Machine-learning estimates, not calculations

At the ML-predicted r²SCAN+rVV10 level, orthorhombic YSi(010) with an orthorhombic Pt₃Ge₂(100) overlayer shows a work of separation per unit area of 3.5 J/m2.
At the ML-predicted r²SCAN+rVV10 level, tetragonal MnO₂(100) with a NaCl-type NdS(100) overlayer (remark: this method failed a lab check: work of separation) shows a work of separation per unit area of 2.2 J/m2.
At the ML-predicted r²SCAN+rVV10 level, fcc Pt(100) with a tetragonal CuAl₂(110) overlayer shows a work of separation per unit area of 5.2 J/m2.
At the ML-predicted r²SCAN+rVV10 level, oP₁₀-CrB₄(001) with a tetragonal Mo₅Ge₃(101) overlayer shows a work of separation per unit area of 4 J/m2.
At the ML-predicted r²SCAN+rVV10 level, cubic ErSb(100) with a rhombohedral Ti₈C₅(01-12) overlayer shows a work of separation per unit area of 2.3 J/m2.
According to ML-predicted r²SCAN+rVV10, cubic BeS(110) with a MAX-phase Ti₂GaN(10-11) overlayer (remark: this method failed a lab check: work of separation) has a work of separation per unit area of 1.1 J/m2.
According to ML-predicted r²SCAN+rVV10, α-Ti₃AlC₂(0001) with a B2 ErMg(111) overlayer has a work of separation per unit area of 3.3 J/m2.
At the ML-predicted r²SCAN+rVV10 level, trigonal MgI₂(01-11) with a tetragonal Rb₂HgO₂(101) overlayer shows a work of separation per unit area of 1 J/m2.
At the ML-predicted r²SCAN+rVV10 level, tetragonal CaO₂(001) with a cubic HfN(100) overlayer (remark: this method failed a lab check: work of separation) shows a work of separation per unit area of 5.6 J/m2.
At the ML-predicted r²SCAN+rVV10 level, Fm-3m Al(110) on P4/mbm YB4(100) shows a work of separation per unit area of 2.5 J/m2.
At the ML-predicted r²SCAN+rVV10 level, monoclinic ScTaO₄(110) with a tetragonal CoPt(100) overlayer (remark: this method failed a lab check: work of separation) shows a work of separation per unit area of 1.6 J/m2.
At the ML-predicted r²SCAN+rVV10 level, I4/mmm TiGa3(001) on P63/mmc WS2(0001) (remark: this method failed a lab check: work of separation) shows a work of separation per unit area of 0.9 J/m2.
At the ML-predicted r²SCAN+rVV10 level, Na(110) on PtSi(011) (MnP structure) (remark: this method has passed no lab check, and failed one on pairs that react) shows an interface separation energy of 1.6 J/m2.
At the ML-predicted r²SCAN+rVV10 level, rhombohedral LaCuO₂(01-12) with a tetragonal ZnGa₂Te₄(001) overlayer shows a work of separation per unit area of 0.9 J/m2.
According to ML-predicted r²SCAN+rVV10, rock-salt TmN(100) with a fcc Pt(100) overlayer (remark: this method failed a lab check: work of separation) has a work of separation per unit area of 2.9 J/m2.
At the ML-predicted r²SCAN+rVV10 level, orthorhombic TiSi(001) with a cubic TbHg(110) overlayer shows a work of separation per unit area of 2.3 J/m2.
According to ML-predicted r²SCAN+rVV10, cubic CsBr(100) with a tetragonal BaNb₇O₉(001) overlayer (remark: this method failed a lab check: work of separation) has a work of separation per unit area of 0.6 J/m2.
According to ML-predicted r²SCAN+rVV10, Fm-3m Rh2P(110) on Pnma YScO3(100) (remark: this method failed a lab check: work of separation) has a work of separation per unit area of 1.4 J/m2.
According to ML-predicted r²SCAN+rVV10, tetragonal BaSrTi₂O₆(100) [perovskite (110)] with an α-Ta(110) overlayer (remark: this method failed a lab check: work of separation) has a work of separation per unit area of 2.2 J/m2.
According to ML-predicted r²SCAN+rVV10, Ni(001) on BaO-ended BaTiO3(001) (cubic perovskite structure) (remark: this method failed a lab check: a work of adhesion's change between two substrates) has an interface separation energy of 0.8 J/m2.
According to ML-predicted r²SCAN+rVV10, trigonal Ag₂BaS₂(0001) with a CsCl-type TlCl(100) overlayer has a work of separation per unit area of 0.5 J/m2.
At the ML-predicted r²SCAN+rVV10 level, I4/mmm TiGa3(112) on Fm-3m CdF2(110) (remark: this method failed a lab check: work of separation) shows a work of separation per unit area of 1.3 J/m2.
At the ML-predicted r²SCAN+rVV10 level, cubic LaS(100) with a cubic ErSb(100) overlayer shows a work of separation per unit area of 1.5 J/m2.
According to ML-predicted r²SCAN+rVV10, Cmcm Hf3AlN(001) on R-3c Ni3C(01-12) has a work of separation per unit area of 4.4 J/m2.